Machine-learning estimates, not calculations

{"formula": "wurtzite GaN", "case": "Mn on Ga's site next to Zr on Ga's site", "xc": "ML-predicted HSE06", "binding energy associated with Mn_Ga(0) + Zr_Ga(+1) → Mn_Ga–Zr_Ga(+1) [eV]": 0.22}
{"formula": "polar orthorhombic HfO2", "case": "complex of a Si_Hf substitution and a copper atom at an interstitial site", "xc": "ML-estimated HSE06", "fixed-charge binding energy (q = +1) [eV]": 1.1}
{"formula": "θ-Al2O3", "case": "Be at an Al site next to Sr on the Al site", "xc": "ML-predicted HSE06", "binding energy (positive if they attract) (Be_Al(0) + Sr_Al(+1) → Be_Al–Sr_Al(+1)) [eV]": 1.27}
{"formula": "InGaZnO4", "sg": "P2/m", "case": "As_Ga-Zr_In complex, an ordered alloy", "xc": "ML-estimated HSE06", "binding energy (positive if they attract) (As_Ga(+2) + Zr_In(+1) → As_Ga–Zr_In(+3)) [eV]": -0.44}
{"formula": "Hf0.5Zr0.5O2 in hafnia's polar orthorhombic form, with Hf and Zr in alternate (001) planes", "case": "complex of As occupying one O site and the Lu-on-Zr substitution at nearest-neighbour separation", "xc": "ML-estimated HSE06", "pair binding energy at total charge +4 [eV]": 1.09}
{"formula": "cubic Y2O3", "sg": "Ia-3", "case": "Ba_Y substitution paired with substitutional carbon on the oxygen sublattice", "xc": "ML-HSE06", "binding energy of the complex formed via Ba_Y(-1) + C_O(+4) → Ba_Y–C_O(+3) [eV]": 1.96}
{"formula": "rhombohedral LaAlO3", "case": "Mn on Al's site next to O on Al's site", "xc": "estimated HSE06", "neutral-state association energy [eV]": 0.67}
{"formula": "germanium", "case": "nearest-neighbour configuration of substitutional S on the Ge site and P at a site normally held by Ge", "xc": "ML-estimated HSE06", "defect-pair binding energy for P_Ge(+1) + S_Ge(0) + 2 e⁻ → P_Ge–S_Ge(-1) [eV]": 0.94}
{"formula": "4H-SiC", "sg": "P63mc", "case": "Ge replacing a C atom next to a vacant Si site", "xc": "ML-predicted HSE06", "energy lowering upon pairing, Ge_C(0) + v_Si(0) → Ge_C–v_Si(0) [eV]": 2.91}
{"formula": "zinc-blende BAs", "case": "N-on-As substitution paired with an extra Na atom between lattice sites at nearest-neighbour distance", "xc": "ML-predicted HSE06", "reaction energy gain for N_As(-1) + Na_i(+1) + e⁻ → N_As–Na_i(-1) [eV]": 1.01}
{"formula": "α-quartz SiO2", "case": "substitutional Ge on the Si sublattice beside Ag replacing a Si atom", "xc": "ML-estimated HSE06", "pair binding energy (Ag_Si(-1) + Ge_Si(0) → Ag_Si–Ge_Si(-1)) [eV]": 0.29}
{"formula": "zinc-blende GaAs", "case": "Ba_Ga substitutional defect and one Cu atom in place of a host Ga atom side by side", "xc": "ML-estimated HSE06", "reaction energy gain for Ba_Ga(+1) + Cu_Ga(-1) → Ba_Ga–Cu_Ga(0) [eV]": 0.71}
{"formula": "bixbyite In2O3", "case": "nearest-neighbor pair of manganese in place of one indium atom and a Li_In substitution", "xc": "ML-estimated HSE06", "neutral binding energy [eV]": 1.64}
{"formula": "orthorhombic Si2N2O", "case": "Ge_Si-N_i complex", "xc": "surrogate HSE06", "binding energy (positive if they attract) (between neutral defects) [eV]": 0.07}
{"formula": "beta-Si3N4", "sg": "P63/m", "case": "Zr_Si substitution beside Be substituting for Si", "xc": "estimated HSE06", "energy gain upon Be_Si(-2) + Zr_Si(0) → Be_Si–Zr_Si(-2) [eV]": 0.35}
{"formula": "monoclinic ZrO2", "case": "Ca_Zr-V_Zr complex", "xc": "ML-estimated HSE06", "binding energy (positive if they attract) (Fermi level at the host's own trapped hole's level) [eV]": 1.23}
{"formula": "zincite (ZnO)", "case": "N on O's site next to interstitial C", "xc": "ML-HSE06", "binding energy (positive if they attract) (Fermi level at mid-gap) [eV]": 2.47}
{"formula": "silicon", "case": "first-neighbour pair formed by a vacant Si site and the Cr interstitial", "xc": "ML-predicted HSE06", "neutral binding energy [eV]": 2.87}
{"formula": "β-Ga2O3", "case": "Mo on Ga's site next to S on O's site", "xc": "ML-predicted HSE06", "E_B (neutral) [eV]": 0.06}
{"formula": "zinc-blende SiGe", "sg": "F-43m", "case": "Ag on Ge's site next to interstitial O, an ordered alloy", "xc": "ML-estimated HSE06", "binding energy (Fermi level at mid-gap) [eV]": 0.55}
{"formula": "rutile TiO2", "sg": "P42/mnm", "case": "nearest-neighbor pair of an O vacancy and Sb replacing a Ti atom", "xc": "ML-HSE06", "binding energy with the Fermi level at mid-gap [eV]": 0.02}
{"formula": "cubic diamond (C)", "case": "complex of Na on the C sublattice and the Ge_C substitutional defect at nearest-neighbour separation", "xc": "ML-estimated HSE06", "energy released by the reaction Ge_C(0) + Na_C(0) → Ge_C–Na_C(0) [eV]": 2.53}
{"formula": "bulk 2H-WSe2", "case": "boron replacing a tungsten atom next to an extra, interstitial beryllium atom", "xc": "estimated HSE06", "energy lowering upon pairing, B_W(-2) + Be_i(+1) → B_W–Be_i(-1) [eV]": 2.73}
{"formula": "hexagonal La2O3", "case": "carbon atom at an interstitial site beside a titanium atom occupying a lanthanum site", "xc": "estimated HSE06", "binding energy, neutral complex from neutral partners [eV]": 1.5}